Machine-learning estimates, not calculations

TaRu(101) (P4/mmm)/SnS(100) (Pnma) stack | estimated r2SCAN+rVV10 (remark: this method failed a lab check: work of separation) | work per unit area to separate the interface into two free surfaces 1.99 J m⁻²
InGa₃N₄(010) (Cm) [wurtzite (11-20)]/ZnGeAs₂(100) (I4̄2d) stack | estimated r2SCAN+rVV10 | work per unit area to separate the interface into two free surfaces 1.49 J m⁻²
Ca(001) on BaWO4(001) (scheelite structure) | estimated r2SCAN+rVV10 (remark: this method failed a lab check: a work of adhesion's change between two substrates) | reversible work per unit area to separate the interface into two free surfaces 0.83 J m⁻²
CoGa₃(100) (P4₂/mnm)/TiTc(110) (Pm3̄m) stack | estimated r2SCAN+rVV10 | work per unit area to separate the interface into two free surfaces 3.7 J m⁻²
Pm-3m Pd3Sn(111) on R-3m Ba3P2O8(0001) | estimated r2SCAN+rVV10 (remark: this method failed a lab check: work of separation) | work per unit area to separate the interface into two free surfaces 0.52 J m⁻²
GaP(110) (F4̄3m)/Li₂AgSb(110) (F4̄3m) stack | estimated r2SCAN+rVV10 | work per unit area to separate the interface into two free surfaces 0.84 J m⁻²
Sb₂Te(0001) (P3̄m1)/IrO₂(110) (P4₂/mnm) stack | estimated r2SCAN+rVV10 | work per unit area to separate the interface into two free surfaces 1.49 J m⁻²
K₂SnCl₆(111) (Fm3̄m)/V₂O₅(001) (P2₁/m) stack | estimated r2SCAN+rVV10 | work per unit area to separate the interface into two free surfaces 0.18 J m⁻²